Machine-learning estimates, not calculations

## P63/mmc Pm(0001)/R-3c CaCO3(0001) interface
estimated r2SCAN+rVV10 results
remark: this method failed a lab check: work of separation
ideal work of separation: 1.06 J m⁻²

## P6/mmm LaGa2(0001)/P21/c XeF3(10-1) interface
estimated r2SCAN+rVV10 results
remark: this method failed a lab check: work of separation
ideal work of separation: 10.39 J m⁻²

## F-43m AlAs(111)A/P-3m1 Mg3Sb2(0001) interface
estimated r2SCAN+rVV10 results
ideal work of separation: 1.1 J m⁻²

## Pt3Sn(111) on NbB(111)
estimated r2SCAN+rVV10 results
remark: this method has passed no lab check, and failed one on pairs that react
ideal work of separation: 3.91 J m⁻²

## P6/mmm MgB2(10-11)/F-43m GaN(100) interface
estimated r2SCAN+rVV10 results
remark: this method failed a lab check: work of separation
ideal work of separation: 3.96 J m⁻²

## P63/mmc Ti(0001) on P6/mmm NdGa2(10-11)
estimated r2SCAN+rVV10 results
ideal work of separation: 3.16 J m⁻²

## I41/amd Mo2N(001) on P42/mnm CoGa3(001)
estimated r2SCAN+rVV10 results
ideal work of separation: 3.52 J m⁻²

## Pmc21 AlInN2(100) [wurtzite (11-20)]/C2/m Lu2Si2O7(110) interface
estimated r2SCAN+rVV10 results
ideal work of separation: 1.59 J m⁻²

## P-3m1 NiTe2(0001)/R-3m TlBiTe2(10-14) interface
estimated r2SCAN+rVV10 results
remark: this method failed a lab check: work of separation
ideal work of separation: 0.44 J m⁻²

## Fd-3m Bi2Ir2O7(100)/I41/a CaZnF4(001) interface
estimated r2SCAN+rVV10 results
remark: this method failed a lab check: work of separation
ideal work of separation: 0.62 J m⁻²

## Fm-3m ScB12(110) on Pna21 LiB3O5(100)
estimated r2SCAN+rVV10 results
remark: this method failed a lab check: work of separation
ideal work of separation: 1.67 J m⁻²

## P42/mnm IrO2(110)/I-4 Ni3P(110) interface
estimated r2SCAN+rVV10 results
ideal work of separation: 1.95 J m⁻²